Estimates, from a fitted model

At room temperature the ML-estimated highest phonon frequency of CaGa2P2 is approximately 350 cm⁻¹.

At room temperature the ML-estimated highest phonon frequency of EuV0.92Ta0.08O4 is approximately 856 cm⁻¹.

At room temperature the ML-estimated highest phonon frequency of LaGa12Ru4 is approximately 290 cm⁻¹.

At room temperature the ML-estimated highest phonon frequency of LiTiGe2O6 is approximately 769 cm⁻¹.

At room temperature the ML-estimated highest phonon frequency of Ba2NaClO6 is approximately 923 cm⁻¹.